This document contains no calculations or measurements, only machine-learned estimates of what each named method would give. Some random noise has been added.

With the estimated r2SCAN functional, the best-site segregation energy (interface minus semiconductor interior) for Mg (hcp) on Si(110) with the Cr interstitial at the interface (remark: an idealized interface) works out to about -1.1 eV.
The entry for the Ni(001)/TiO2-ended SrTiO3(001) (cubic perovskite structure) stack with C at a dose of 1.3e15 cm^-2 between the layers (remark: not checked against measurements) records the estimated r2SCAN relaxed work of adhesion as 0.5 J/m².
Estimated r2SCAN+rVV10 puts the film-substrate work of separation (including relaxation, with the impurity remaining on the surface where it is more stable) for Cu(001) on rock salt-type TiC(110) with an amount of S equivalent to 0.17 ML where the two meet (remark: this method has passed no lab check, and failed one on pairs that react) at 3.1 J/m².
Estimated work of separation for β-silicon nitride-type Si3N4(0001) covered first with a sheet density of 1.2e15 P atoms per cm² and then with Sn(100) (remark: this method failed its lab check) (estimated r2SCAN+rVV10): 0.8 J/m2.
The estimated r2SCAN+rVV10 functional places the relaxed film-substrate work of separation for Ir(001) deposited over 11.4 B atoms per square nanometre on LiTaO3(10-10) (lithium niobate structure) (remark: this method failed a lab check: a work of adhesion's change between two substrates) at 2.3 J/m².
The segregation energy per dopant atom obtained with estimated r2SCAN for Bi at a site normally held by Si where Cu meets Si(110) (remark: an idealized interface) is about -1.08 eV.
Next is a pair of adjacent defects in SiGe, ordered as zinc blende (the real alloy is random) comprising an extra Ru atom between lattice sites and a single Zr interstitial, where estimated HSE06 puts the defect-pair binding energy (all species neutral, positive for attraction) at 1.5 eV.
In estimated HSE06, the total vacancy-dopant binding energy associated with a dopant-vacancy complex of composition CMg3V in Ge (Fd-3m) (remark: all defects neutral) is 2.69 eV.
Going by estimated HSE06, the binding energy (cost of moving the two defects far apart, all species neutral) for an added Au atom on top of the layer in the first coordination shell of Ta on the W sublattice in monolayer WS2 should be 0.75 eV.
For Cu(111) on B2O3(01-11) (trigonal boria structure) with 0.57 ML of S where the two meet (remark: this method failed a lab check: a work of adhesion's change between two substrates), the estimated r2SCAN+rVV10 work of separation is about 0.32 J/m2.
Applied to Mn substituting for Ge directly beside the S_i defect in Ge (Fd-3m) (remark: all defects neutral), estimated HSE06 gives the pairwise binding energy as 1.4 eV.
For an interface holding 2.0e14 Ti atoms per square centimetre between Cu(111) and Ru-ended RuSi(111) (caesium chloride structure) (remark: this method has passed no lab check, and failed one on pairs that react), the estimated r2SCAN+rVV10 film-substrate work of separation (including relaxation, with the impurity remaining on the surface where it is more stable) is 2.9 J/m².
We report the estimated r2SCAN segregation energy for an interface between Pt5Ga3 and Si(001) containing one Sb atom in place of a host Si atom (remark: an idealized interface) as -0.9 eV.
